Estimates for ideal, clean interfaces

Within ML-estimated r2SCAN+rVV10, Ti(10-10)/NaF(100) (remark: this method failed a lab check: work of separation) is found to have a work of separation of 0.74 J/m².
Within ML-estimated r2SCAN+rVV10, YbHg(110)/TiO2(112) [I41/amd] (remark: this method failed a lab check: work of separation) is found to have a work of separation of 1.64 J/m².
P63/mcm Hf5Ge3(0001) on Pm-3m LaMg(100) was studied in ML-estimated r2SCAN+rVV10, where its work of separation equals 2.38 J/m².
Mo(100)/Al(100) was studied in ML-estimated r2SCAN+rVV10, where its work of separation equals 4.64 J/m².
Zr3AlN(010)/BaZnO2(10-10) was studied in ML-estimated r2SCAN+rVV10 (remark: this method failed a lab check: work of separation), where its work of separation equals 3.09 J/m².
AlTi4N3(0001)/ZrH2(101) was studied in ML-estimated r2SCAN+rVV10, where its work of separation equals 3.25 J/m².
V3B2(100)/KrF2(112) was studied in ML-estimated r2SCAN+rVV10 (remark: this method failed a lab check: work of separation), where its work of separation equals 7.51 J/m².
Within ML-estimated r2SCAN+rVV10, CuInO2(01-12)/Cu2ZnSiS4(110) is found to have a work of separation of 0.62 J/m².
Within ML-estimated r2SCAN+rVV10, NbSe3(001)/Ta2Se(001) is found to have a work of separation of 0.48 J/m².
Nb5B6(010)/Ta5B6(111) was studied in ML-estimated r2SCAN+rVV10, where its work of separation equals 5.42 J/m².
Within ML-estimated r2SCAN+rVV10, P-3m1 Ta2C(10-10) on P4/nmm ZrS(001) is found to have a work of separation of 2.83 J/m².
Within ML-estimated r2SCAN+rVV10, Pb(001) on VN(110) (rock salt structure) (remark: this method has passed no lab check, and failed one on pairs that react) is found to have a work of separation of 1.36 J/m².
Na(100)/Ba3SnO(100) was studied in ML-estimated r2SCAN+rVV10, where its work of separation equals 0.73 J/m².
Pm-3m YAg(100) on I4/mmm VNi3(001) was studied in ML-estimated r2SCAN+rVV10, where its work of separation equals 4.03 J/m².
Within ML-estimated r2SCAN+rVV10, NiSb(10-10)/TiTc(110) is found to have a work of separation of 2.64 J/m².
Within ML-estimated r2SCAN+rVV10, HfH2(112)/Hf(10-10) is found to have a work of separation of 3.89 J/m².
Within ML-estimated r2SCAN+rVV10, Fm-3m Pb(100) on Pnma Ir3Si4(100) is found to have a work of separation of 1.69 J/m².
Within ML-estimated r2SCAN+rVV10, Cu(110)/NbO(100) is found to have a work of separation of 3.09 J/m².
Within ML-estimated r2SCAN+rVV10, TiAl3(112)/Zr2Si(101) is found to have a work of separation of 3.02 J/m².
Within ML-estimated r2SCAN+rVV10, the LiF(001) (rock salt structure)/Zr(0001) interface (remark: this method failed a lab check: a work of adhesion's change between two substrates) is found to have a work of separation of 0.54 J/m².
Within ML-estimated r2SCAN+rVV10, TaB2(10-11)/hexagonal C(0001) is found to have a work of separation of 0.37 J/m².
AlInAs2(001) [zincblende (100)]/InP(100) was studied in ML-estimated r2SCAN+rVV10, where its work of separation equals 1.73 J/m².
Bi4Se3(0001)/BiI3(01-12) was studied in ML-estimated r2SCAN+rVV10 (remark: this method failed a lab check: work of separation), where its work of separation equals 0.25 J/m².
FeAl6(001)/Li2Te(110) was studied in ML-estimated r2SCAN+rVV10 (remark: this method failed a lab check: work of separation), where its work of separation equals 0.63 J/m².
Within ML-estimated r2SCAN+rVV10, MnIr(112)/Pt3Ge(101) is found to have a work of separation of 3.87 J/m².
Cr3C(010)/OsAs2(010) was studied in ML-estimated r2SCAN+rVV10 (remark: this method failed a lab check: work of separation), where its work of separation equals 3.94 J/m².
Within ML-estimated r2SCAN+rVV10, IrSi(011)/BaSe3(100) (remark: this method failed a lab check: work of separation) is found to have a work of separation of 1.16 J/m².
Within ML-estimated r2SCAN+rVV10, KErTe2(0001)/Sn2S3(001) is found to have a work of separation of 0.38 J/m².
Within ML-estimated r2SCAN+rVV10, R-3m AgInO2(01-12) on I41/a CaWO4(112) is found to have a work of separation of 0.77 J/m².
Within ML-estimated r2SCAN+rVV10, VP(10-10)/PtGeSe(010) (remark: this method failed a lab check: work of separation) is found to have a work of separation of 1.1 J/m².
KNbO3(010)/MgAl2O4(110) was studied in ML-estimated r2SCAN+rVV10, where its work of separation equals 2.47 J/m².
Within ML-estimated r2SCAN+rVV10, V3Si(100)/Ru(10-11) is found to have a work of separation of 5.72 J/m².